Estimated by a model fitted to DFT

Task: estimate the ML-predicted HSE06 result for Sr on Al's site next to Y on Al's site in alpha-Al2O3 (R-3c).
Answer: E_bind (energy released on pairing) for neutral pair from neutral constituents 0.31 eV